At the ML model of a dielectric-dependent hybrid with spin–orbit coupling level, the CaSn0.5Ti0.5O3/SrZr0.25Sn0.75O3 heterojunction on a (001) PbTiO3 substrate (remark: this method failed a lab check) shows an E_c(second layer) - E_c(first layer) of 0.19 eV.